Estimates, from a fitted model

For each compound: ML-estimated bandgap [eV]; ML-estimated formation enthalpy [eV atom⁻¹]
Rb0.2Cs0.8InS2 = 3.3 -1.2
CdS5.7P2Cu2Se0.3 = 2.3 -0.45
Li3Na3O4Zn = 4.4 -1.8
SnTe6S2O18 = 3.9 -1.3
TeSn4H8Ge = 1.9 0.09
Li2In2Ge0.7Sn0.3S6 = 3.3 -0.9
PbGaIO2 = 3.1 -1.5
KCu2Nb3O10 = 2.2 -2.3